Machine-learning estimates, not calculations

polar orthorhombic HfO2, N_O substitutional defect with Na at an interstitial site as its nearest neighbour
functional: surrogate HSE06
pair binding energy at total charge +4: -0.34 eV

3C-SiC [F-43m], vanadium (V, which isn't a vacancy) on Si's site next to interstitial F
functional: ML-estimated HSE
E_b (positive if bound) for vanadium_Si^• + F_i′ -> (vanadium_Si–F_i)^×: 1.13 eV

α-quartz SiO2, Na interstitial beside Te substituting for O
functional: ML-estimated HSE06
pair binding energy (Te_O(+2) + Na_i(+1) → Te_O–Na_i(+3)): -1.33 eV

monoclinic ZrO2, nearest-neighbor pair of a Cu interstitial and a Cl atom at an interstitial site
functional: ML-predicted HSE06
binding energy of the pair in charge state -2: 0.41 eV

SiGe, ordered as zinc blende (the real alloy is random), complex of substitutional beryllium on the silicon sublattice and an O_i interstitial
functional: estimated HSE06
binding energy (attraction positive) for Be_Si(-2) + O_i(0) → Be_Si–O_i(-2): 0.22 eV

wurtzite ZnO [P63mc], B on Zn's site next to Fe on Zn's site
functional: ML-estimated HSE06
complex binding energy with E_F at the valence band's top: -0.38 eV

α-Al2O3, Br_O-F_O pair
functional: ML-estimated HSE06
binding energy of the pair in charge state +3: -0.41 eV

InGaZnO4 [P2/m], nearest-neighbour pair of substitutional Na on the Zn site and Si at a site normally held by Zn, an ordered alloy
functional: surrogate HSE06
binding energy (positive if they attract) (between neutral defects): 3.48 eV

diamond cubic Si, interstitial Na next to interstitial O
functional: ML-HSE06
energy lowering upon pairing, Na_i(+1) + O_i(0) → Na_i–O_i(+1): 0.35 eV

HfZrO4 [Pc], first-neighbour pair formed by the Hf-on-Zr substitution and a single I atom replacing O, an ordered alloy
functional: surrogate HSE06
binding energy at E_F = the host's own trapped hole's level: 0.32 eV

wurtzite AlN, Ti on the Al sublattice paired with a single K atom replacing Al at nearest-neighbour distance
functional: ML-HSE06
energy lowering upon pairing, K_Al(-2) + Ti_Al(+1) → K_Al–Ti_Al(-1): 1.44 eV

bulk 2H-MoS2, Se at a site normally held by S as a nearest neighbour of a single Na atom replacing Mo
functional: ML-predicted HSE06
binding energy for all-neutral constituents: 0.25 eV

alpha-SnO [P4/nmm], N_O substitution paired with Ti at a Sn site
functional: ML-estimated HSE06
charge-conserving binding energy for N_O(-1) + Ti_Sn(0) + h⁺ → N_O–Ti_Sn(0): 0.21 eV

h-BN [P63/mmc], V_B-F_i complex
functional: surrogate HSE06
binding energy in the neutral charge state: 4.67 eV

2H-WSe2, Al on W's site next to Na on W's site
functional: ML-predicted HSE06
binding energy (positive if they attract) (Al_W(-2) + Na_W(-1) → Al_W–Na_W(-3)): 0.46 eV

β-Si3N4, nearest-neighbor pair of a Na atom at an interstitial site and a Mn interstitial
functional: ML-HSE06
neutral-state association energy: 1.58 eV

ZB InP, nearest-neighbour pair of one Zn atom in place of a host In atom and B substituting for In
functional: ML-predicted HSE06
charge-neutral pair binding energy: -0.05 eV

diamond-cubic Ge [Fd-3m], extra, interstitial H atom paired with a Li interstitial
functional: ML-estimated HSE06
pair binding energy for a Fermi level at the valence band's top: 0.02 eV

β-Ga2O3, As on Ga's site next to N on O's site
functional: surrogate HSE06
binding energy (positive if they attract) (As_Ga(+2) + N_O(+3) → As_Ga–N_O(+5)): -1.71 eV

zinc-blende GaAs, single Ca atom replacing Ga directly beside the Co_i defect
functional: estimated HSE06
binding energy for E_F pinned at mid-gap: 0.47 eV

cubic ZnS, Ca substituting for Zn next to Y on the Zn site
functional: surrogate HSE06
binding energy for all-neutral constituents: 0.05 eV

tetragonal SrTiO3, Ni at an interstitial site and O on the Ti sublattice side by side
functional: estimated HSE06
energy gain upon O_Ti(0) + Ni_i(+2) → O_Ti–Ni_i(+2): 0.73 eV

diamond, Mo_C-Te_C pair
functional: ML-estimated HSE06
energy released by the reaction Mo_C(+1) + Te_C(+1) → Mo_C–Te_C(+2): 0.92 eV

cubic Y2O3, C_Y-Li_i pair
functional: surrogate HSE06
binding energy of the +3 complex: 0.38 eV